Approximate values: calculated results with some random noise added.

With approximate HSE, the partition energy (inside Ge less inside Si) for a substitutional C impurity (Ge or Si site) at the Ge-on-Si(001) interface (1.69×10¹⁴ cm⁻²) is 0.32 eV.
For Tl substituting for Ge or Si at the Si$_{0.75}$Ge$_{0.25}$/Si(001) heterointerface (1.69×10¹⁴ cm⁻²) (remark: the alloy is an ordered stand-in), the partition energy (inside Si0.75Ge0.25 less inside Si) expected from approximate r²SCAN is -0.08 eV.
The approximate r²SCAN partition energy (inside Ge less inside Si) for interstitial F at the Ge/Si(001) interface (1.69×10¹⁴ cm⁻²) is about 0.0 eV.
Approximate r²SCAN partition energy (inside Si0.5Ge0.5 less inside Ge) for substitutional Tl on Ge or Si sites at the Si$_{0.5}$Ge$_{0.5}$/Ge(001) interface (1.55×10¹⁴ cm⁻²) (remark: the alloy is an ordered stand-in): about 0.3 eV.
For the Fe-for-Al or Fe-for-Ga substitution at the heterointerface of Al$_{0.5}$Ga$_{0.5}$As on (001)-oriented GaAs (1.56×10¹⁴ cm⁻²), the partition energy (inside Al0.5Ga0.5As less inside GaAs) expected from approximate HSE is about 0.02 eV.
We report the approximate HSE partition energy (inside AlAs less inside GaAs) for Se substituting for As at the AlAs/GaAs(001) heterointerface (1.56×10¹⁴ cm⁻²) as about -0.02 eV.
The table lists the approximate HSE partition energy (inside In0.5Al0.5As less inside In0.5Ga0.5As) for Ge_Al, Ge_Ga or Ge_In at the In$_{0.5}$Al$_{0.5}$As/In$_{0.5}$Ga$_{0.5}$As(001) interface (1.44×10¹⁴ cm⁻²) as about 0.1 eV.
With approximate HSE, the partition energy (inside Al0.5Ga0.5As less inside GaAs) for In in place of Al or Ga at the interface of Al0.5Ga0.5As on GaAs(001) (1.56×10¹⁴ per cm²) is about -0.10 eV.
Note that the approximate r²SCAN partition energy (inside In0.5Al0.5As less inside InP) for the Be-for-Al or Be-for-In substitution at the heterointerface of In$_{0.5}$Al$_{0.5}$As on (001)-oriented InP (1.43×10¹⁴ cm⁻²) is about -0.11 eV.
Approximate r²SCAN partition energy (inside Ge less inside Si) for P in place of Ge or Si at the interface of Ge on Si(111) (1.95×10¹⁴ per cm²): about 0.26 eV.
